Estimates, from a fitted model

compound | ML-estimated elastic constant C44 [GPa]
Ca0.12Mn2.37Al1.98Zn0.06Fe0.47Si3O12 (space group Ia-3d) 97
Mn2.2Co0.8C 93
LiAlS2 (lithium aluminum disulfide) 34.0
HS 3.51
Pr2Mg3P4 44.0
InAsSe4 18.6
Al0.8Co6.32W0.616C0.264 126
Mo0.03W0.97N0.94 131
Mg2Ge25 38.3
Rb2AgLaCl6 5.8
Al0.04Nb0.96NiGa (space group F-43m) 83
Cs0.95Tl0.05Br 7.3
SrMgC2Ge2O10 34.1
ZrMg2 34.8
O0.06Se0.94 13.1
Gd4KCuC2Cl7 20.6
Fe3.9Ni0.1N 15.2
SrMgGeF8 32.8
Ti0.92Li0.08B1.97 228
K0.2Ti3.8Fe0.88O8 66
CaInPt5 69
TmInNi5 64
GaAsW2S8 14.0
Cr0.78Fe0.22 110